P-3m1 ZrS2(0001) on P63/mmc BN(0001)
functional: ML-r²SCAN+rVV10
remark: this method failed a lab check
ideal work of separation (W_sep): 0.28 J/m2

interface of Zn0.3125Mg0.6875S0.0625Te0.9375 with HgCdTe (Hg content 62.5%) on a (001) ZnTe substrate
functional: ML-HSE06+SOC
remark: this method failed a lab check
conduction band lineup (second layer measured from the first layer): -1.41 eV

Be9GaO9N (Pmm2), (010) surface
functional: ML-r2SCAN meta-GGA
E_surf: 1.38 J/m2

amorphous LaBaHfOx (La:Ba:Hf = 64:31:5)
functional: ML-r²SCAN+rVV10
remark: a learned potential made the glass
Young's modulus: 59 GPa

Sc3Te4 (I-43d), neutral Sc vacancy, Sc-rich
functional: ML-r²SCAN+rVV10
energy of formation: 0.47 eV

rhombohedral Ti7ThSc6S14 (#148), (10-11) surface
functional: ML-r2SCAN meta-GGA
E_surf: 1.09 J/m2

rhombohedral InZnAsSe (#160), aluminum at an interstitial site
functional: an ML model of the study of a defect (r²SCAN+rVV10, against HSE06's band edges, with one trapped carrier's self-interaction removed)
remark: further charges may be stable
defect formation energy E_f (E_F at midgap, most favorable chemical potentials): 2.30 eV

triclinic Mo8RhCa7F48 (#1)
functional: ML-r2SCAN meta-GGA
predicted energy band gap: 0.62 eV

Sb2AsS2 (20-1)/RbErS2 (0001) heterointerface
functional: ML-r²SCAN+rVV10 with HSE06 band edges
remark: 4f levels left out
valence band lineup (film measured from the substrate): -0.04 eV

tetragonal RuSrH8 (#142), (112) surface
functional: ML-r2SCAN meta-GGA
E_surf: 0.30 J/m2

1L PtS2 in contact with Sb (0001)
functional: ML-r²SCAN+rVV10 with HSE06 band edges
remark: this method failed a lab check
Φ_Bn: 0.45 eV

rhombohedral Mg9LaCa2 (#166)
functional: ML-r2SCAN meta-GGA
bulk elastic modulus: 34.9 GPa

trigonal ScAl3O6 (#163), (10-11) surface
functional: ML-r²SCAN+U
ionization potential: 7.06 eV

BaZn2O3 (Cmc21)
functional: ML-HSE06 hybrid DFT
high-frequency dielectric constant ε_∞: 3.65

Ag2BeGeSeS3 (Cm), Ag vacancy
functional: ML-HSE06 hybrid DFT
remark: further charges may be stable
(0/-1) CTL above the VBM: 0.09 eV

P-3c1 Mg4Ta2O9(0001) on R-3c Al2O3(0001)
functional: ML-r²SCAN+rVV10
remark: this method failed a lab check
ideal work of separation (W_sep): 2.98 J/m2